However they are worded, all statements below give machine-learned estimates of the named method's results, not calculations or measurements. Some random noise has been added.

Checked the ML-estimated HSE06 defect-pair binding energy (all species neutral, positive for attraction) for the first-neighbour pair formed by interstitial vanadium and a single Hf atom replacing Ti in SrTiO3 and got 0.6 eV.
The entry for the 1NN complex of Cl substituting for C with Se substituting for C in diamond records the ML-estimated HSE06 pair binding strength (energy by which the neutral pair lies below its separate neutral constituents) as 0.3 eV.
With the ML-estimated HSE06 functional, the neutral complex binding energy for Ta at an interstitial site and one Pd atom in place of a host Ga atom side by side in Ga2O3 (C2/m) works out to 3.6 eV.
Note that the ML-estimated HSE06 pair dissociation energy (energy needed to split the neutral pair into isolated neutral defects) for Si substituting for O directly beside Ta at an interstitial site in monoclinic ZrO2 is 2.9 eV.
Our ML-estimated HSE06 estimate of the neutral-pair binding energy (positive when the pair is more stable than its separate neutral parts) for the nearest-neighbour configuration of an interstitial Na atom and an interstitial Ta atom in Al2O3 (R-3c) is 0.09 eV.
We consider BN (P63/mmc) with one Sc atom in place of a host B atom sitting right next to S substituting for N, for which the ML-estimated HSE06 defect binding energy (pair and separate parts all uncharged, positive means bound) is 2.23 eV.
This section concerns the Zn_i defect as a nearest neighbour of an extra Zr atom between lattice sites in WSe2 (P63/mmc), whose pair dissociation energy (energy needed to split the neutral pair into isolated neutral defects) in ML-estimated HSE06 is about 0.52 eV.
For the neutral binding energy (referenced to the two isolated neutral defects, positive if pairing is favoured) for a complex of an extra Li atom between lattice sites and F at a site normally held by O at nearest-neighbour separation in ZnO, the ML-estimated HSE06 value is 0.1 eV.
What does ML-estimated HSE06 give for the binding energy (drop in energy from two distant neutral defects to one neutral pair) of the S_O substitutional defect directly beside a vacant O site in orthorhombic Si2N2O? about -0.2 eV.
